Estimated by a model fitted to DFT

At the ML-r²SCAN+rVV10 level, P4/nmm ZrSiSe(001) on F4̄3m ThNiSn(110) (remark: this method failed a lab check: work of separation) shows a work of separation of 1.1 J/m².
According to ML-r²SCAN+rVV10, Pm3̄m PrHg(110) on Pm3̄m NdCd(110) has a work of separation of 2.1 J/m².
According to ML-r²SCAN+rVV10, Pm3̄m HfRu(110) on Pnma PdSi(111) has a work of separation of 3.9 J/m².
According to ML-r²SCAN+rVV10, P6/mmm HfB₂(0001) on Fm3̄m RbF(100) (remark: this method failed a lab check: work of separation) has a work of separation of 0.7 J/m².
According to ML-r²SCAN+rVV10, P6₃/mmc TiSe(101̄0) on Fm3̄m CoSi₂(111) has a work of separation of 1.4 J/m².
At the ML-r²SCAN+rVV10 level, Pm3̄m FeNi₃(110) on P6₃/mmc RhTe(101̄0) shows a work of separation of 2.4 J/m².
According to ML-r²SCAN+rVV10, Pm3̄m TiIr₃(100) on R3̄m As(0001) has a work of separation of 2.5 J/m².
At the ML-r²SCAN+rVV10 level, Ce(111) on Al2SiO5(001) (andalusite structure) (remark: this method failed a lab check: a work of adhesion's change between two substrates) shows a work of separation of 2 J/m².
At the ML-r²SCAN+rVV10 level, P6₃/mmc Nb₂AlC(0001) on Fm3̄m Al(111) shows a work of separation of 3.9 J/m².
At the ML-r²SCAN+rVV10 level, Fm-3m YH2(111) on Cmcm ScSi(111) shows a work of separation of 1.7 J/m².
At the ML-r²SCAN+rVV10 level, Pm3̄m Ti₃AlC(100) on Ccce AuSn₄(010) shows a work of separation of 2.3 J/m².
According to ML-r²SCAN+rVV10, Cmcm YGe(010) on P6₃/mmc V₂GaC(0001) has a work of separation of 3.6 J/m².
At the ML-r²SCAN+rVV10 level, P2₁2₁2₁ GeF₂(101) on P6₃mc BeO(101̄0) shows a work of separation of 0.7 J/m².
At the ML-r²SCAN+rVV10 level, P6₃/mmc Ti₂GaC(0001) on Pm3̄n Nb₃Te(110) shows a work of separation of 4 J/m².
At the ML-r²SCAN+rVV10 level, I4/mmm Cs₂HgO₂(110) on I4/mmm Sr₂ZnN₂(001) shows a work of separation of 0.6 J/m².
According to ML-r²SCAN+rVV10, P6/mmm TiB₂(101̄1) on Cmcm Pd₃S(111) has a work of separation of 3.3 J/m².
At the ML-r²SCAN+rVV10 level, Pnma ZrPtGe(101) on Fm3̄m Au(100) shows a work of separation of 2.6 J/m².
According to ML-r²SCAN+rVV10, R3̄ Pd₂₀Te₇(112̄0) on P6/mmm CoSn(202̄1) has a work of separation of 2.4 J/m².
According to ML-r²SCAN+rVV10, Cmce CoGe2(201) on P63/mmc Nb4AlC3(0001) has a work of separation of 4.2 J/m².
At the ML-r²SCAN+rVV10 level, Cmcm VB(010) on Fm-3m Au(111) shows a work of separation of 3.6 J/m².
According to ML-r²SCAN+rVV10, P-43m Cu3TaTe4(110) on P21/c XeF4(10-2) has a work of separation of 1.5 J/m².
According to ML-r²SCAN+rVV10, Pnnm CuSe₂(001) on Fd3̄m LiGa(111) has a work of separation of 2.3 J/m².
At the ML-r²SCAN+rVV10 level, P2₁/m ZrTe₃(001) on R3̄ Mo₃Te₄(112̄0) shows a work of separation of 0.3 J/m².
According to ML-r²SCAN+rVV10, P6₃/mmc Zr(101̄1) on Pbam Ca₂SnO₄(010) (remark: this method failed a lab check: work of separation) has a work of separation of 5 J/m².